Estimates, from a fitted model

Each compound, then its ML-estimated band gap [electron-volts]
Y₁.₃₅In₀.₆₅O₃: 4.30
YAuSe4: 1.14
Ba₂CoAg₂Se₁.₈Si₀.₂O₂: 1.51
AlH₄CN: 5.09
La0.2Er0.8ScS3: 1.98
ZnLiF₃: 7.84
rhombohedral TlAlS₂ [R3̄m]: 2.58
Ge₂Sb₂S₂Se₃: 1.19
Cd₄RbP₃: 1.06
AlAgTeO: 1.82
NiCu₂GeSe₄: 1.12
InTe₀.₂Se₀.₈: 1.11
orthorhombic Sn₀.₉₉Sb₀.₀₁S [Pnma]: 1.11
EuNb2SbO8: 3.03
Si₀.₄Zr₀.₆O₂: 6.77
Ne₀.₉₄Au₀.₀₆: 13.87